{"compound": "triclinic In4Sn3O12(01-1)/hexagonal cadmium selenide (0001)B heterojunction, lattice match 2", "method": "ML-r2SCAN+rVV10 with HSE06 band edges", "valence band offset Ev(film) − Ev(substrate) [eV]": -1.89}